Estimates, from a fitted model

ML-estimated thermal conductivity κ of MoZn2 at 300 K: 0.11 W/(cm K)

ML-estimated thermal conductivity κ of MnMoSeO$_6$ at 300 K: 0.020 W/(cm K)

ML-estimated thermal conductivity κ of InTi$_4$Se$_8$ at 300 K: 0.010 W/(cm K)

ML-estimated thermal conductivity κ of Sr$_3$Pt$_2$O$_7$ at 300 K: 0.020 W/(cm K)

ML-estimated thermal conductivity κ of Rb$_5$Cr$_2$I$_9$Br$_2$ at 300 K: 0.0040 W/(cm K)

ML-estimated thermal conductivity κ of RbHoGe$_2$O$_6$ at 300 K: 0.069 W/(cm K)

ML-estimated thermal conductivity κ of HfMnSe at 300 K: 0.09 W/(cm K)

ML-estimated thermal conductivity κ of CaPd2Sb2 at 300 K: 0.29 W/(cm K)